# Values estimated by a neural network for real and hypothetical materials (not calculations)

compound & functional & remark & Young's modulus (Y) [GPa] \\
\hline
amorphous 86ZnO·14WO3 & ML-r2SCAN+rVV10 & a learned potential made the glass & 78 \\
amorphous Si81Al19 oxynitride with 82% N & ML-r2SCAN+rVV10 & a learned potential made the glass & 228 \\
Zr30Y28Ti25Cu17 glass & ML-r2SCAN & a learned potential made the glass; the modulus is about 15% above a fully relaxed glass's & 55 \\
amorphous silicon barium oxynitride (Ba/(Si+Ba) = 0.15, N/(N+O) = 0.73) & ML-r2SCAN+rVV10 & a learned potential made the glass & 142 \\
amorphous Sb21Ge79 & ML-r2SCAN+rVV10 & a learned potential made the glass & 61 \\
amorphous La55Ti35Si10 oxide & ML-r2SCAN+rVV10 & a learned potential made the glass & 88 \\
amorphous Se39Ge21Sn14Te26 & ML-r2SCAN+rVV10 & a learned potential made the glass & 21.5 \\
amorphous 60.8TiO2·28.7TeO2·10.5Ta2O5 & ML-r2SCAN+rVV10 & a learned potential made the glass & 85 \\
amorphous Zr14Te48Se27S11 & ML-r2SCAN+rVV10 & a learned potential made the glass & 21.9 \\
amorphous Si52Sc48 oxynitride with 15% N & ML-r2SCAN+rVV10 & a learned potential made the glass & 109 \\
amorphous Mo54B26H15C5 at 2.402 g/cm³ & ML-r2SCAN+rVV10 & a learned potential made the glass & 277 \\
amorphous Ge4Te35Se61 & ML-r2SCAN+rVV10 & a learned potential made the glass & 15.4 \\
Co63Al24Ta9Cr4 glass & ML-r2SCAN & a learned potential made the glass; the modulus is about 15% above a fully relaxed glass's & 159 \\
Co46Ni16B38 glass & ML-r2SCAN & a learned potential made the glass; the modulus is about 15% above a fully relaxed glass's & 202 \\
amorphous Ag42Zn33As5Se20 & ML-r2SCAN+rVV10 & a learned potential made the glass & 51.6 \\
amorphous Y72Zr28 oxynitride with 37% N & ML-r2SCAN+rVV10 & a learned potential made the glass & 115 \\